Estimates for ideal, clean interfaces

With surrogate r2SCAN+rVV10, we obtain for rhombohedral Bi2Se3(0001)/rhombohedral NiBr2(0001) a work per unit area to separate the interface into two free surfaces of 0.2 J m⁻².
Calculations on orthorhombic PtSi(100)/orthorhombic Nb3B4(001) with surrogate r2SCAN+rVV10 yield a work per unit area to separate the interface into two free surfaces of 4.1 J m⁻².
Calculations on rhombohedral RbLaS2(10-11)/cubic Si(110) with surrogate r2SCAN+rVV10 yield a work per unit area to separate the interface into two free surfaces of 1 J m⁻².
With surrogate r2SCAN+rVV10, we obtain for a Ba(110) coating on NbSi2(0001) (C40 structure) (remark: this method has passed no lab check, and failed one on pairs that react) a reversible work per unit area to separate the interface into two free surfaces of 1.9 J m⁻².
Calculations on hexagonal NiSb(10-10)/cubic Ir(110) with surrogate r2SCAN+rVV10 yield a work per unit area to separate the interface into two free surfaces of 2.8 J m⁻².
With surrogate r2SCAN+rVV10, we obtain for cubic Nb3Ge(111)/cubic La(100) a work per unit area to separate the interface into two free surfaces of 2.8 J m⁻².
Calculations on orthorhombic Sc2Se3(001)/trigonal AgScSe2(10-10) with surrogate r2SCAN+rVV10 yield a work per unit area to separate the interface into two free surfaces of 0.5 J m⁻².
With surrogate r2SCAN+rVV10, we obtain for cubic Ni3Si(100)/cubic GaP(100) (remark: this method failed a lab check: work of separation) a work per unit area to separate the interface into two free surfaces of 3.8 J m⁻².
Calculations on cubic Nb3Te(111)/trigonal Er2O2Se(0001) with surrogate r2SCAN+rVV10 (remark: this method failed a lab check: work of separation) yield a work per unit area to separate the interface into two free surfaces of 2 J m⁻².
With surrogate r2SCAN+rVV10, we obtain for cubic ThRh3(110)/cubic PdCu3(110) a work per unit area to separate the interface into two free surfaces of 3.5 J m⁻².
With surrogate r2SCAN+rVV10, we obtain for I4/mcm Zr2Si(211) on R-3m RbLuSe2(0001) (remark: this method failed a lab check: work of separation) a work per unit area to separate the interface into two free surfaces of 0.3 J m⁻².
With surrogate r2SCAN+rVV10, we obtain for R-3 MgTiO3(0001) on Fm-3m HfO2(110) a work per unit area to separate the interface into two free surfaces of 1.6 J m⁻².